{"compound": "HfYN2", "space_group": "P4/mmm", "system": "N vacancy migration, path: the easiest", "method": "ML-r²SCAN on a learned potential's paths", "migration energy barrier [eV]": 2.94}